SnIrTeO$_{6}$ [P$\bar{3}$1c], neutral oxygen vacancy, O-rich growth conditions by ML-DFT-r2SCAN -> ΔE$_{f}$ 2.69 eV
TiN(100) [Fm$\bar{3}$m]/Bi$_{2}$Te$_{2}$Se(0001) [R$\bar{3}$m], fit 2 by ML-r2SCAN+rVV10 with HSE06 band edges (remark: this method failed a lab check) -> electron Schottky barrier -1.02 eV
YZnGa$_{5}$ intermetallic [P4/mmm] by ML-DFT-r2SCAN -> plasma frequency 6.60 eV
film of CdCl$_{2}$(0001) [R$\bar{3}$m] on Pb$_{2}$ZrTiO$_{6}$(110) [I4mm] [perovskite (100)] by ML-r2SCAN+rVV10 with HSE06 band edges -> hole barrier from CdCl$_{2}$ into Pb$_{2}$ZrTiO$_{6}$ -3.34 eV
Sr4TmBiAs2O12 [P1], (11-1) surface, from the bulk band edges by ML-DFT-r2SCAN (remark: 4f levels left out) -> ionization energy 4.72 eV
La2Ca3Ge3Si4 [P-62m] by ML-DFT-r2SCAN -> B$_{0}$ 63 GPa
Sr$_{4}$La$_{2}$Sn$_{3}$Ru$_{9}$ intermetallic [C2/m], (010) surface plane by ML-DFT-r2SCAN -> work function 3.04 eV
KNbB$_{2}$O$_{6}$ [Pmn2$_{1}$] by ML-DFT-r2SCAN -> enthalpy of formation -2.70 eV atom⁻¹
Cs2AgIrF6 [Fm-3m] by ML-DFT-r2SCAN -> rigidity modulus 15.3 GPa
Er$_{2}$PdAl$_{3}$ intermetallic [R$\bar{3}$m], (01$\bar{1}$2) surface plane by ML-DFT-r2SCAN -> work function 3.60 eV
GaSnSe (gallium tin selenide) [P$\bar{3}$m1] by ML-DFT-r2SCAN -> B$_{0}$ 25.5 GPa
Zr$_{5}$Ir$_{6}$In intermetallic [Immm] by ML-DFT-r2SCAN -> B$_{0}$ 204 GPa
YNi3 on ZnS(001) by ML-r2SCAN with HSE06 band edges (remark: this method failed a lab check) -> electron Schottky barrier 0.79 eV
Sr2Mg [P4/mmm] by ML-DFT-r2SCAN -> enthalpy of formation -0.01 eV atom⁻¹
AgNbO3/PbTiO3 on SrTiO3(001) by an ML model of a dielectric-dependent hybrid + SOC (remark: this method failed a lab check) -> electron barrier from AgNbO$_{3}$ into PbTiO$_{3}$ 0.46 eV
Mg$_{5}$Ga$_{2}$Nb intermetallic [P6$_{3}$/mmc] by ML-DFT-r2SCAN -> plasma frequency 3.30 eV
CaMg$_{2}$Si$_{3}$O$_{9}$ [Pna2$_{1}$] by ML-DFT-r2SCAN -> static dielectric constant 7.4
NdZn(110) [Pm$\bar{3}$m]/BeS(110) [F$\bar{4}$3m] by ML-r2SCAN+rVV10 with HSE06 band edges (remark: this method failed a lab check; 4f levels left out) -> electron Schottky barrier 1.12 eV
monolayer PtS2 on Sb(01-12) by ML-r2SCAN+rVV10 -> unrelaxed separation energy per unit area 0.39 J m-2
Li$_{3}$TaSe$_{4}$ (lithium tantalum selenide) [C2/c], (10$\bar{1}$) surface plane, from the bulk band edges by ML-DFT-HSE06 -> ionization energy 5.93 eV
amorphous Ge34Sb17Se49 by ML-r2SCAN+D3 (remark: a learned potential made the glass) -> E$_{form}$ -0.10 eV atom⁻¹
Ba3Pt4Zn6 [P21/m], (101) surface by ML-DFT-r2SCAN -> surface formation energy 0.73 J m-2
non-crystalline SiN$_{0.299}$ (1.889 g/cm3) by ML-r2SCAN+rVV10 (remark: a learned potential made the glass) -> elastic modulus (E) 83 GPa
ScInS$_{3}$ (scandium indium sulfide) [Cmc2$_{1}$], nitrogen on the sulfur site by ML-r2SCAN+rVV10 with HSE06 band edges (remark: further charges may be stable) -> (−/0) level relative to the valence band maximum 0.31 eV